Values estimated by a neural network for real and hypothetical materials

Task: estimate the ML-r2SCAN result for hexagonal DyOs₃B₂ (P6/mmm).
Answer: plasma frequency ω_p 4.4 eV

Q: What does ML-r2SCAN give for orthorhombic Y₂Zr₂₄O₅₁ (Pmm2)?
A: The electron band mass is 1.4 m_e.

Task: estimate the ML-r2SCAN with HSE06 band edges result for titanium monosulfide on diamond(001) (remark: this method failed a lab check).
Answer: n-type barrier height 3.9 eV

Q: What does ML-r2SCAN give for orthorhombic NaMg₂(SeO₃)₂(OH) (Pnma)?
A: The electron band mass is 2.2 m_e.

Q: What does ML-r2SCAN give for rhombohedral K₂Cd(TeO₃)₂ (R-3m)?
A: The electron band mass is 1.6 m_e.

Task: estimate the ML-HSE06, on the structure from r2SCAN result for triclinic Mg₃Be₃Se₄S₂ (P-1).
Answer: HSE06 electronic dielectric constant 4.7

Q: What does ML-r2SCAN give for rhombohedral BiLaS₃ (R3c)?
A: The static dielectric constant κ is 32.

Q: What does ML-r2SCAN give for cubic Sr₆MgInSi₂₅ (Pm-3n)?
A: The shear modulus is 42 GPa.